| formula | space group | method | result |
|---|---|---|---|
| Ba7Pd(LuO3)6 | R-3 | ML-r²SCAN | zero point energy 48 meV/atom |
| SrCoO$_{2}$ | P3$_{1}$21 | ML-HSE | reflectance below the gap 0.10 |